Ag3Rh2Cu6 (space group R-3m) by ML-r²SCAN → interband ε2 (1 eV) 39.6
LuB (lutetium boride) (space group R-3m) by ML-r²SCAN → interband ε2 (1 eV) 16.6
Ag<sub>5</sub>CsO<sub>6</sub> (silver cesium oxide) (space group C2/m) by ML-r²SCAN → interband ε2 (1 eV) 9.3
HfCo<sub>2</sub>GeB<sub>8</sub> (space group Pca2<sub>1</sub>) by ML-r²SCAN → interband ε2 (1 eV) 29.1
Y-Pd-Pt-Al compound YPdPtAl (space group P-3m1) by ML-r²SCAN → interband ε2 (1 eV) 30.4
Hf3Mn3AlP3 (space group P-6m2) by ML-r²SCAN → interband ε2 (1 eV) 35.3
Eu<sub>2</sub>IrH<sub>4</sub> (europium iridium hydride) (space group I4/mmm) by ML-r²SCAN → interband ε2 (1 eV) 9.9
TaB<sub>2</sub>C (space group P-62c) by ML-r²SCAN → interband ε2 (1 eV) 15.7
Ba<sub>2</sub>RuVO<sub>6</sub> (barium ruthenium vanadium oxide) (space group Fm-3m) by ML-r²SCAN → interband ε2 (1 eV) 0.263
Ba-Mg-Au compound Ba<sub>4</sub>Mg<sub>5</sub>Au<sub>2</sub> (space group P2/m) by ML-r²SCAN → interband ε2 (1 eV) 30.7
Sr-Cu-Ga compound SrCu<sub>4</sub>Ga<sub>2</sub> (space group C2/m) by ML-r²SCAN → interband ε2 (1 eV) 32.7
Ce7VGaCuSi (space group Pnma) by ML-r²SCAN → interband ε2 (1 eV) 47.6